Machine-learning estimates, not calculations

hexagonal La2O3, Ga on La's site next to Lu on La's site by ML-predicted HSE06 (remark: shallow levels aren't counted) → transition level above valence band (+1/0) 0.55 eV
4H-SiC, F occupying one C site adjacent to In substituting for Si by ML-HSE06 (remark: shallow levels aren't counted) → (0/-1) level measured from the valence band maximum 3.13 eV
AlN, Ge-on-Al substitution paired with a vanadium interstitial by surrogate HSE → binding energy Eb for (Ge_Al-vanadium_i)[+3] from Ge_Al[+1] + vanadium_i[+2] (energy cost of separating the pair) -1.1 eV
cubic CdTe, Se on Te's site next to interstitial C by estimated HSE06 (remark: shallow levels aren't counted) → transition level above valence band (+2/0) 0.46 eV
monoclinic HfO2, In_Hf-O_i complex by ML-estimated HSE06 → binding energy for In_Hf(-1) + O_i(-2) → In_Hf–O_i(-3) -0.25 eV
bulk 2H-WSe2, Fe at a site normally held by W paired with N substituting for Se at nearest-neighbour distance by ML-estimated HSE06 → binding energy when E_F lies at the valence band's top 0.11 eV
cubic BN, nearest-neighbour pair of one C atom in place of a host B atom and an extra F atom between lattice sites by ML-predicted HSE06 → binding energy for E_F pinned at the valence band's top -0.29 eV
wurtzite GaN [P63mc], F_N substitution next to a V_N vacancy by estimated HSE06 → neutral complex dissociation energy 0.84 eV
BAs [F-43m], Zr hopping via vacancies, zinc-blende, on B's site, paired with a vacancy of B, charge -2 by estimated r2SCAN → migration barrier 3.73 eV
corundum (Al2O3), complex of a Sr atom occupying an Al site and a Cl atom at an interstitial site by ML-predicted HSE06 → reaction energy gain for Sr_Al(+1) + Cl_i(+1) → Sr_Al–Cl_i(+2) 0.77 eV
anatase TiO2, Hf substituting for Ti directly beside Ba on the Ti sublattice by surrogate HSE06 → binding energy (positive if they attract) (Ba_Ti(+2) + Hf_Ti(0) → Ba_Ti–Hf_Ti(+2)) -0.05 eV
rhombohedral LaAlO3, substitutional Si on the La sublattice next to Y at a La site by ML-predicted HSE06 → binding energy of the pair in charge state +1 0.17 eV
cubic In2O3, Cu at an In site paired with Ge at an In site by ML-estimated HSE06 (remark: shallow levels aren't counted) → (0/-1) level measured from the valence band maximum 1.52 eV
zinc-blende GaAs, In on Ga's site next to Na on Ga's site by ML-predicted HSE06 → stabilization energy of the pair in In_Ga(0) + Na_Ga(-2) → In_Ga–Na_Ga(-2) -0.05 eV
monoclinic ZrO2 [P21/c], F on O's site next to interstitial Li by ML-predicted HSE06 → reaction energy gain for F_O(+1) + Li_i(+1) → F_O–Li_i(+2) -0.15 eV
HfZrO4 [Pc], Cu on Zr's site next to Ge on Hf's site, an ordered alloy by ML-predicted HSE06 → binding energy for E_F pinned at mid-gap 0.43 eV
ZnTe [F-43m], Br_Te–V_Te complex, q = -1, zinc-blende by surrogate HSE06 → energy barrier for diffusion (excluding formation) 2.17 eV
molybdenite (MoS2) [P63/mmc], Nb at a site normally held by Mo directly beside the B-on-Mo substitution by surrogate HSE06 → complex binding energy for total charge -3 -0.75 eV
diamond cubic Si [Fd-3m], nearest-neighbour pair of C substituting for Si and Cu substituting for Si by ML-predicted HSE06 → binding energy of the neutral pair 0.49 eV
CuAu-type InGaAs2, Mo on Ga's site next to S on As's site, an ordered alloy by surrogate HSE06 → binding energy of the neutral pair 0.26 eV
bixbyite Sc2O3, one F atom in place of a host O atom immediately neighbouring Ga at a site normally held by O by estimated HSE06 (remark: shallow levels aren't counted) → -1/-2 level below the conduction band minimum 0.85 eV
rutile GeO2, complex of Sn replacing a Ge atom and a vacancy on the Ge site by ML-predicted HSE06 → binding energy (positive if they attract) (Fermi level at mid-gap) 0.4 eV
zinc-blende InP [F-43m], one P atom in place of a host In atom next to Sr occupying one In site by surrogate HSE06 (remark: shallow levels aren't counted) → energy of the 0/-1 transition above the valence band top 1.32 eV
MgO [Fm-3m], Sc substituting for Mg next to an extra, interstitial H atom by ML-estimated HSE06 → reaction energy gain for Sc_Mg(+1) + H_i(-1) → Sc_Mg–H_i(0) 1.13 eV
ordered crystalline indium gallium zinc oxide, interstitial vanadium diffusion, +5 charge state by surrogate DFT (r2SCAN) → migration barrier 1.68 eV
orthorhombic Si2N2O, Zr_i carrying total charge 0 by surrogate r2SCAN → migration barrier 0.93 eV
ZnO, B_Zn–V_Zn complex carrying total charge -1, wurtzite by ML-predicted r2SCAN → migration barrier 2 eV
α-quartz SiO2 [P3221], Fe_Si-Zr_Si pair by ML-predicted HSE06 → charge-conserving binding energy for Fe_Si(-1) + Zr_Si(0) → Fe_Si–Zr_Si(-1) -0.02 eV
β-Si3N4 [P63/m], Ge on Si's site next to Na on Si's site by surrogate HSE06 (remark: shallow levels aren't counted) → depth of the -2/-3 level below the CBM 3.18 eV
monoclinic Ga2O3, Li_i defect adjacent to the F_O substitutional defect by surrogate HSE06 → Fermi-level-dependent binding energy at the host's own trapped hole's level -0.39 eV
C [Fd-3m], Te_C-O_i pair by ML-estimated HSE06 → fixed-charge binding energy for Te_C(+2) + O_i(0) → Te_C–O_i(+2) 0.45 eV
ZrSiO4 [I41/amd], nearest-neighbour configuration of substitutional Hf on the Si site and a vacancy on the Zr sublattice by surrogate HSE06 (remark: shallow levels aren't counted) → transition level below conduction band (+2/+1) 6.09 eV